CaZn2O4 [I41/a], Ca migration by the vacancy mechanism, charge: 2, path: the easiest | ML-HSE06 on a learned potential's paths | migration barrier E<sub>m</sub>: 1.52 eV
SrPdRuSi<sub>2</sub> [I-4m2, #119] | ML-r2SCAN | incompressibility: 96 GPa
film of ZrGa on Ge(001) | ML-r2SCAN | interface energy: 0.16 J/m^2
(100)-oriented Sn<sub>3</sub>Mo<sub>15</sub>Te<sub>19</sub> surface [P2<sub>1</sub>/m, #11] | ML-RPBE | RPBE-calculated hydrogen adsorption energy ΔE_H*: 0.19 eV
CsFeO<sub>2</sub> [Cm, #8] | ML-r2SCAN (remark: without LO-TO splitting) | highest phonon wavenumber at q = 0 (without LO–TO splitting): 719 1/cm
R-3m Sb<sub>2</sub>Te<sub>2</sub>Se(0001)/Fdd2 Sr<sub>3</sub>As<sub>4</sub>(110) heterointerface | ML-r²SCAN+rVV10 with HSE06 band edges | hole barrier from Sb<sub>2</sub>Te<sub>2</sub>Se into Sr<sub>3</sub>As<sub>4</sub>: 0.05 eV
C<sub>12</sub>H<sub>8</sub>N<sub>4</sub>Pt [C2/c, #15] | ML-HSE06 | predicted electronic band gap: 2.99 eV
glassy Ge<sub>11</sub>Pb<sub>5</sub>Se<sub>84</sub> | ML-r²SCAN+rVV10 (remark: a learned potential made the glass) | dens.: 4.43 g/cm³
VN(100)–TiS<sub>3</sub> monolayer interface | ML-r²SCAN+rVV10 | unrelaxed W<sub>sep</sub>: 0.79 J/m^2
Sr2Ca3Mg5Sn5 [P63/mmc] | ML-r2SCAN | Drude plasma frequency: 0.97 eV
RbNiTe [Pnma, #62], vanadium atom occupying a nickel lattice site | ML-HSE06 (remark: further charges may be stable) | ε(−/0) − E<sub>v</sub>: 1.52 eV
Ba<sub>2</sub>Y<sub>3</sub>Se<sub>6</sub> [C2/m, #12], yttrium vacancy (V<sub>Y</sub>) diffusion, path: the easiest | ML-r²SCAN+rVV10 on a learned potential's paths | migration barrier E<sub>m</sub>: 2.11 eV
Nb(110)–ZrS<sub>2</sub> monolayer interface | ML-r²SCAN+rVV10 | unrelaxed W<sub>sep</sub>: 2.94 J/m^2
YMgInCl<sub>6</sub> [P-31c, #163] | ML-r²SCAN+rVV10 | m<sub>e</sub>*: 1.77 m0
ZrTc<sub>4</sub>Zn [F-43m, #216] | ML-r²SCAN, quasi-harmonic to first order | mean linear thermal expansion coefficient at 300 K from r2SCAN: 7.3 ppm/°C
RbCeCdSe<sub>3</sub> [I4mm, #107], cerium vacancy, in the growth that favours it most | ML-r²SCAN+rVV10 with HSE06 band edges (remark: further charges may be stable) | formation energy (E<sub>F</sub> = E<sub>g</sub>/2): 1.12 eV
Ca<sub>3</sub>TiZr<sub>2</sub>N<sub>6</sub> [C2/m, #12], zinc atom occupying a calcium lattice site | ML-DD-RSH-CAM (remark: further charges may be stable) | ε(−/0) − E<sub>v</sub>: 1.64 eV
P6/mmm YB<sub>2</sub>(11-20)/Fd-3m Ge(111) interface | ML-r²SCAN+rVV10 with HSE06 band edges (remark: this method failed a lab check) | Schottky barrier height for electrons: 0.50 eV
BaMgPdCu [R3m, #160] | ML-r²SCAN+rVV10 | Drude plasma frequency: 4.40 eV
NiIr3Sb12 [R-3] | ML-r2SCAN | Drude plasma frequency: 2.02 eV
(10-10)-oriented Ce<sub>2</sub>Hf<sub>12</sub>P<sub>7</sub> surface [P-6, #174] | ML-r2SCAN | O adsorption energy (r2SCAN): -3.81 eV
Si2B11As [Cm] | ML-r²SCAN+rVV10 | m<sub>h</sub>: 0.70 m0
Ce6Tl2CdPbO14 [I-42d] | ML-r2SCAN | m<sub>e</sub>*: 31 m0
(0001)-oriented LaYO<sub>3</sub> surface [P3m1, #156], from the bulk band edges | ML-r2SCAN | E<sub>vac</sub> − E<sub>VBM</sub>: 5.52 eV
KRu<sub>2</sub>(As<sub>2</sub>O<sub>7</sub>)<sub>2</sub> [I4/mcm, #140] | ML-r2SCAN | E<sub>form</sub>: -1.30 eV atom⁻¹
RbF [Cmcm, #63] | ML-r2SCAN (remark: without LO-TO splitting) | highest phonon wavenumber at q = 0 (without LO–TO splitting): 185 1/cm
orthorhombic Ba<sub>2</sub>YbCu<sub>3</sub>O<sub>7</sub> | ML-r2SCAN | G: 64 GPa
AuKFr2Cl6 [Fm-3m, #225] | ML-r²SCAN+rVV10 | predicted electronic band gap: 1.48 eV
(110)-oriented ZrNiO<sub>3</sub> surface [P4mm, #99], from the bulk band edges | ML-r2SCAN | E<sub>vac</sub> − E<sub>VBM</sub>: 6.00 eV
glassy Hf<sub>0.41</sub>Zr<sub>0.34</sub>Ta<sub>0.13</sub>Ti<sub>0.12</sub>O<sub>2.065</sub> | ML-r2SCAN (remark: a learned potential made the glass) | DC dielectric constant: 21.5
glassy Si<sub>0.52</sub>La<sub>0.35</sub>Ti<sub>0.13</sub>O<sub>x</sub>N<sub>y</sub> (N/(N+O) = 0.4) | an ML model of a learned potential | dens.: 4.41 g/cm³
film of YRh<sub>5</sub> on Si(001), with Ti segregated at the interface | ML-r²SCAN with HSE06 band edges (remark: this method failed a lab check) | Schottky barrier height for electrons: 0.53 eV